# A fitted model's guesses for possibly hypothetical materials (not simulated directly)

When Hf3Si2 in P4/mbm is calculated with ML-DFT (r2SCAN), the shear modulus is 106 GPa.